Machine-learning estimates for real and hypothetical materials

## Cr3Ti in Pm-3n, (221) surface
ML-r2SCAN+rVV10 results
work function: 3.91 eV

## trigonal Ce3C2N in P-3m1
ML-r2SCAN results
shear modulus: 58 GPa

## rhombohedral BiAlO3 in R3c
ML-HSE06 results
remark: without LO-TO splitting
top optical phonon: 754 cm⁻¹

## Ba2Sr2TaFeO8 in Pna21
ML-r2SCAN+U results
shear modulus: 57 GPa

## orthorhombic K2Ca9As9 in C222
ML-HSE06 results
estimated band gap: 0.12 eV

## orthorhombic Li4Tl2Cr6Pb3O24 in Cmce
ML-r2SCAN results
bulk modulus: 44.0 GPa

## InGaP2(110)–HfGe2 interface
ML-r2SCAN with HSE06 band edges results
remark: this method failed a lab check
electron barrier: 0.80 eV

## film of BaHCl(001) [P4/nmm] on BaSe3(001) [P-421m]
ML-r2SCAN+rVV10 with HSE06 band edges results
valence offset (film less substrate): -0.05 eV

## Sr3Mg16Ag8Pt21 in P3m1
ML-r2SCAN results
bulk modulus: 111 GPa

## trigonal SrYPd2Ga2 in P-3m1
ML-r2SCAN results
energy of formation: -0.81 eV per atom

## cubic Cr7GaN2 in Fm-3m
ML-r2SCAN results
plasma frequency: 1.96 eV

## Ge48Te52 glass (at.%)
ML-r2SCAN+D3 results
remark: a learned potential made the glass
formation energy: 0.05 eV/atom

## R-3m Ba3As2O8(0001) on P2/c MgWO4(010)
ML-r2SCAN+rVV10 with HSE06 band edges results
valence offset (film less substrate): 0.53 eV

## Mg3Ge2Te2 in P-3m1
ML-r2SCAN+rVV10 results
plasma frequency: 1.45 eV

## triclinic C17H20N2O in P1
ML-HSE06, on the structure from r2SCAN results
electronic permittivity: 2.69

## tetragonal Nb2V3Co2Mo12W3 in I4mm
ML-r2SCAN results
plasma frequency: 4.25 eV